Every entry in this file is a machine-learned estimate of what the listed functional would return, not a calculated or measured result. Some random noise has been added.

Turning to substitutional Sr and substitutional Pt side by side in silicon, the surrogate HSE06 neutral complex binding energy amounts to 2.08 eV.
System: monoclinic HfO2 containing the Nb interstitial and interstitial Cr as nearest neighbours; functional: surrogate HSE06; pairing energy (isolated neutral defects minus neutral pair, positive if bound): about 0.9 eV.
With surrogate HSE06, the neutral binding energy (referenced to the two isolated neutral defects, positive if pairing is favoured) for the Al-on-Si substitution with the Ta_i defect as its nearest neighbour in SiGe, ordered as zinc blende (the real alloy is random) is 1.4 eV.
With surrogate HSE06, the binding energy (energy released when two neutral defects form a neutral pair) for the W_i defect in the first coordination shell of one Nb atom in place of a host Ge atom in SiGe, ordered as zinc blende (the real alloy is random) is 1.4 eV.
The surrogate r2SCAN result for the dopant segregation energy of the Mn interstitial at the plane of contact between Ca5Ge3 and Si(110) (remark: an idealized interface) is about -1.3 eV.
Note on N-ended ε-Fe2N-type Ta2N(11-21) coated with Ca(111), with O at an areal density of 4.9 nm^-2 at the boundary (remark: this method has passed no lab check, and failed one on pairs that react): work of separation after relaxation with surrogate r2SCAN+rVV10 is 1.5 J/m2.
The surrogate r2SCAN number for the work of separation after relaxation of the Sn(100)/Al2O3(0001) (corundum structure) junction incorporating S impurities at 1.2e15 cm⁻² (remark: not checked against measurements) is 0.3 J/m2.
For the segregation energy (dopant energy at the best interface site minus that inside the semiconductor) of an extra Ta atom between lattice sites at the plane of contact between Y5Ge3 and Ge(111) (remark: an idealized interface), surrogate r2SCAN yields -3.64 eV.
The short answer is that the surrogate HSE06 binding energy (separated minus paired, all defects neutral) for germanium containing an extra vanadium atom between lattice sites and the Mg-on-Ge substitution as nearest neighbours is 2.1 eV.
Property: association energy (energy released on pairing, with all species neutral); system: the first-neighbour pair formed by the H_i defect and substitutional H on the O site in θ-Al2O3; surrogate HSE06 value: 2.1 eV.
Based on surrogate HSE06, the binding energy (neutral pair relative to its separate neutral parts, positive if bound) for the nearest-neighbour configuration of the Mn interstitial and substitutional Zn on the Ce site in fluorite CeO2 is estimated at about 5.0 eV.
